ML estimates for materials that may not exist

| Crystal | Symmetry | System | Method | Remark | Result |
|---|---|---|---|---|---|
| Cu2CdGeTe2Se2 | C2, No. 5 | copper vacancy defect | ML-r²SCAN with HSE06 band edges | further charges may be stable | E(0/−1) - E_VBM 0.03 eV |
| Tl2CeCl6 | P2_1/c, No. 14 | - | ML-r²SCAN+rVV10 | - | G 6.8 GPa |
| CdSeO4 | Cmcm | (112) surface | ML-r²SCAN | - | ionization potential 8.06 eV |
| ZrNi2(111) surface | Fddd, No. 70 | - | an ML model of the study of adsorption in HSE06 (starting from r²SCAN's structures) | - | hydrogen adsorption energy calculated with the HSE06 hybrid functional -0.91 eV |
| BaZrSn3(103) surface | I4mm, No. 107 | - | ML-RPBE | - | RPBE adsorption energy of OH -1.41 eV |
| monoclinic bismuth titanate | - | interstitial hydrogen | ML-DD-RSH-CAM | further charges may be stable | E(+1/0) - E_VBM 3.36 eV |
| K2SiSe3(20-1) surface | C2/c, No. 15 | - | ML-r²SCAN | - | ionization potential 4.56 eV |
| Ir9In5B4(10-10) surface | P-62m, No. 189 | - | ML-r²SCAN | - | workfunction 4.65 eV |
| a-LaGaSiOx (La:Ga:Si = 62:33:5) | - | - | ML-r²SCAN+rVV10 | a learned potential made the glass | E 81 GPa |
| KLaO2 | P6_3/mmc, No. 194 | - | ML-r²SCAN | without LO-TO splitting | highest-frequency Γ mode without LO–TO splitting 459 1/cm |
| KLa2CuW4O16 | P1 | - | ML-HSE06 | - | formation energy -2.46 eV per atom |
| hexagonal NbN (10-10) contact to TiO2 (110) (P4_2/mnm) | - | - | ML-r²SCAN+rVV10 with HSE06 band edges | this method failed a lab check | E_c − E_F at the interface 0.85 eV |
| Zr4Co5Sn | P4/mmm, No. 123 | - | ML-r²SCAN | - | estimated band gap E_g 0.00 eV |
| Gd3Lu13O24 | C2, No. 5 | - | ML-r²SCAN | - | static dielectric constant 12.8 |
| SrS (100)/RuSi (110) stack | - | - | ML-r²SCAN+rVV10 with HSE06 band edges | - | valence-band offset (SrS minus RuSi) -1.91 eV |
| Rb2AgNbS4 | Fddd | Sr on Ag's site, in the growth that favours it most | ML-r²SCAN+rVV10 with HSE06 band edges | further charges may be stable | defect formation energy E^f for a mid-gap Fermi level 2.27 eV |
| NbHf | Fd-3m, No. 227 | neutral hafnium vacancy defect, hafnium-rich environment | ML-r²SCAN | - | ΔE_f 2.79 eV |
| SeMn13 | Ibam, No. 72 | - | ML-r²SCAN | - | G 42.4 GPa |
| a-TaBOx (Ta:B = 62:38) | - | - | ML-r²SCAN with HSE06's shift | a learned potential made the glass; this method failed a lab check | estimated Tauc bandgap E_g 4.85 eV |
| calcium niobium oxynitride | Ima2, No. 46 | - | ML-r²SCAN | - | formation energy -2.52 eV per atom |
| CdSc2O2 | I4/mmm | - | ML-r²SCAN | - | G 35.1 GPa |
| Ta3Mg/ZrO2 interface, interfacial oxygen 2 nm⁻² | - | - | ML-r²SCAN | a learned potential made the glass; this method failed a lab check | effective gate work function φ_m,eff 3.63 eV |
| amorphous La46Si46Mg8 oxynitride with 22% N | - | - | ML-r²SCAN | a learned potential made the glass | static dielectric constant ε_0 16.2 |
| Fe–Y–Nb–Cr metallic glass (52 at.% Fe, 35 at.% Y, 7 at.% Nb and 6 at.% Cr) | - | - | ML-r²SCAN | a learned potential made the glass | energy of formation ΔE_f 0.18 eV per atom |
| P2Te3 | P21/c | interstitial H | an ML model of the study of a defect (r²SCAN+rVV10, against HSE06's band edges) | further charges may be stable | defect formation energy E_f (E_F at midgap, most favorable chemical potentials) 1.33 eV |
| cubic tristrontium aluminate | - | absolute temperature 300 K | ML-r²SCAN+U | - | isotopically pure lattice thermal conductivity 1.92 W/(m K) |
| Sc2TiRe3 | R-3m, No. 166 | - | ML-r²SCAN | - | estimated band gap E_g 0.00 eV |
| a-Ta-Si-O-N (cation ratio Ta:Si = 61:39, N/(N+O) = 0.17) | - | - | ML-r²SCAN | a learned potential made the glass | estimated E_gap (incl. tail states) 2.81 eV |
| Sr10Cu3I17 | P2_1/m, No. 11 | neutral iodine vacancy defect, iodine-rich environment | ML-r²SCAN+rVV10 | - | ΔE_f 3.49 eV |
| Na3Nb4V2CuO13 | P1 | - | ML-r²SCAN | - | r2SCAN electronic dielectric constant 6.98 |
| Cmcm Hf3AlN(010) on Fm-3m LiF(100) | - | - | ML-r²SCAN+rVV10 | this method failed a lab check | work of separation 0.57 J/m^2 |
| Y2AgSe | Fm-3m, No. 225 | - | ML-r²SCAN | - | plasma energy 3.47 eV |